Machine-learning estimates, not calculations

compound & method & remark & result \\
\hline
Fm-3m SnF3(111) on Pnma BaCO3(001) & ML-predicted r2SCAN+rVV10 & - & work of separation per unit area 0.7 J m-2 \\
monoclinic Ni₃Sn₄ (100) grown on fcc Pd (100) & ML-predicted r2SCAN+rVV10 & - & work of separation per unit area 3.5 J m-2 \\
bcc V (100) grown on cubic LaRu₂ (100) & ML-predicted r2SCAN+rVV10 & - & work of separation per unit area 4.6 J m-2 \\
interface between CuAu (101) and YSi (111) & ML-predicted r2SCAN+rVV10 & this method has passed no lab check, and failed one on pairs that react & interface separation energy 2.2 J m-2 \\
Heusler Co₂FeSi (111) grown on orthorhombic Bi₂O₂S (021) & ML-predicted r2SCAN+rVV10 & this method failed a lab check: work of separation & work of separation per unit area 1.9 J m-2 \\
fcc Ag (111) grown on hexagonal Ru₇B₃ (10-10) & ML-predicted r2SCAN+rVV10 & - & work of separation per unit area 2.8 J m-2 \\
CsCl-type LiTl (110) grown on cubic CdS (100) & ML-predicted r2SCAN+rVV10 & this method failed a lab check: work of separation & work of separation per unit area 1 J m-2 \\
P-3m1 Ni2In3(0001) on Pm-3m TiRu(110) & ML-predicted r2SCAN+rVV10 & - & work of separation per unit area 2.8 J m-2 \\
C2/m TaSb2(001) on Fm-3m TiC(100) & ML-predicted r2SCAN+rVV10 & - & work of separation per unit area 2.4 J m-2 \\
interface between Ni (111) and HfGeO₄ (112) & ML-predicted r2SCAN+rVV10 & this method failed a lab check: a work of adhesion's change between two substrates & interface separation energy 2 J m-2 \\
Pbcn Rh2S3(100) on I-43m Ca4Al6O13(100) & ML-predicted r2SCAN+rVV10 & - & work of separation per unit area 0.8 J m-2 \\
orthorhombic GeSe (001) grown on rhombohedral RbDyO₂ (10-14) & ML-predicted r2SCAN+rVV10 & - & work of separation per unit area 0.6 J m-2 \\